About these data: all values are estimated by a machine-learned model of the named method and are neither calculated nor measured. Some random noise has been added.

Going by estimated r2SCAN, the solute segregation energy (energy with the dopant at its preferred interface site less that with it in the semiconductor) for a single As atom replacing Si where Ta2AlC meets Si(001) (remark: an idealized interface) should be about -0.8 eV.
The estimated HSE06 value of the pairing energy (isolated neutral defects minus neutral pair, positive if bound) for germanium containing the Cd-on-Ge substitution and Se occupying one Ge site as nearest neighbours is 2.2 eV.
Evaluating the interfacial work of separation (both surfaces relaxed, impurity retained by the one that binds it more strongly) for Al3Sc(111) bonded to NbB(010) (CrB structure) with F at 1/4 monolayer coverage in between (remark: not checked against measurements) with estimated r2SCAN gives about 2.56 J/m².
Estimated r2SCAN | Al on a host lattice site sitting between the YGa6 film and the Si(001) surface (remark: an idealized interface) | interface segregation energy (lowest-energy interface site minus semiconductor bulk site) | -1.4 eV
Checked the estimated HSE06 pairwise binding energy for fluorite CaF2 with the Te-on-F substitution sitting right next to Ni substituting for Ca (remark: all defects neutral) and got 7.3 eV.
For the interfacial segregation energy for a substitutional S atom at an interface site in the GdSi/Ge(001) stack (remark: an idealized interface), the estimated r2SCAN value is about -6.89 eV.
